Properties predicted by machine learning for real and hypothetical materials:

indium oxyhydroxide [P2₁/m, monoclinic]
functional: ML-r2SCAN
m_h: 2.47 m_0

BaNa4FeGe2Te8 [P21/m]
functional: ML-r2SCAN+rVV10
m_h: 2.45 m_0

La₂SnAt₂ [R-3m, rhombohedral]
functional: ML-r2SCAN+rVV10
m_h: 1.22 m_0

Cs₃FrLi₂P₂ [Pm, monoclinic]
functional: ML-r2SCAN+rVV10
m_h: 2.46 m_0

ZnTcO₃F₃ [P2₁, monoclinic]
functional: ML-r2SCAN+rVV10
m_h: 8.0 m_0

Na₆(AsSe₄)₂·H₂Se [C2/c, monoclinic]
functional: ML-r2SCAN
m_h: 2.69 m_0

KRuCl₆ [P-1, triclinic]
functional: ML-r2SCAN+rVV10
m_h: 3.9 m_0

LiDyS₂ [P2, monoclinic]
functional: ML-r2SCAN
m_h: 0.90 m_0